Surrogate-model predictions

Compound; Method; Remark; Work of separation [J m-2]
orthorhombic Pd3B(001)/CsCl-type TbMg(100) interface; ML-predicted r²SCAN+rVV10; -; 3.49
I-42d SiO2(100) on Pnma Sr3GeO(100); ML-predicted r²SCAN+rVV10; -; 2.65
cubic CaSe(100)/rhombohedral KLaTe2(0001) interface; ML-predicted r²SCAN+rVV10; -; 0.2
Cmcm TaB(001) on Cmcm CaAg(010); ML-predicted r²SCAN+rVV10; -; 1.99
R-3m RbDyO2(10-14) on Ibam Ba2ZnBi2(010); ML-predicted r²SCAN+rVV10; -; 0.58
face-centered cubic Ac(111)/orthorhombic Pd3Te2(110) interface; ML-predicted r²SCAN+rVV10; -; 2.73
P6/mmm FeSn(20-21) on Pmn21 Cu2CdSiSe4(010); ML-predicted r²SCAN+rVV10; this method failed a lab check: work of separation; 0.82
tetragonal Ti2N(210)/cubic CrN(100) interface; ML-predicted r²SCAN+rVV10; this method failed a lab check: work of separation; 3.45
orthorhombic InGaN2(100) [wurtzite (11-20)]/tetragonal MgAs4(100) interface; ML-predicted r²SCAN+rVV10; -; 1.14
fcc Cu(111)/cubic InSb(111)A interface; ML-predicted r²SCAN+rVV10; this method failed a lab check: work of separation; 1.62
tetragonal CsAgO(101)/rhombohedral CaPtF6(01-12) interface; ML-predicted r²SCAN+rVV10; -; 0.67
hexagonal BaAgSb(11-20)/orthorhombic KO(111) interface; ML-predicted r²SCAN+rVV10; -; 0.62
tetragonal InGaP2(112) [zincblende (110)]/mullite-type Bi2Al4O9(010) interface; ML-predicted r²SCAN+rVV10; -; 0.53
Im-3m W(100) on P63/mmc Ti(0001); ML-predicted r²SCAN+rVV10; -; 5.64
P63/mmc Hf(10-11) on P4mm BaTiO3(100); ML-predicted r²SCAN+rVV10; this method failed a lab check: work of separation; 3.02
orthorhombic RuSb2(010)/chalcopyrite CaGeN2(110) interface; ML-predicted r²SCAN+rVV10; -; 0.78
trigonal Ta2C(0001)/tetragonal Sn(101) interface; ML-predicted r²SCAN+rVV10; -; 3.36
Cmcm NiB(010) on P-3m1 SrMg2As2(0001); ML-predicted r²SCAN+rVV10; this method failed a lab check: work of separation; 1.25
face-centered cubic Pd(100)/cubic RuAl(111) interface; ML-predicted r²SCAN+rVV10; -; 4.44
Fd-3m PrPt2(100) on P4/nmm NdSF(001); ML-predicted r²SCAN+rVV10; this method failed a lab check: work of separation; 1.67
D019 Ti3Al(0001)/rhombohedral ZnTiO3(0001) interface; ML-predicted r²SCAN+rVV10; this method failed a lab check: work of separation; 2.34
tetragonal AlGaAs2(112) [zincblende (110)]/tetragonal ZnSiAs2(110) interface; ML-predicted r²SCAN+rVV10; -; 1.82
hexagonal YCuO2(11-22)/cubic GeTe(100) interface; ML-predicted r²SCAN+rVV10; -; 0.73
B1 LaBi(100)/cubic Laves phase LuIr2(100) interface; ML-predicted r²SCAN+rVV10; -; 2.1